## NpIBr3 (space group No. 51)
ML-r2SCAN+rVV10 results
electron effective mass me* along the c direction: 9.2 m₀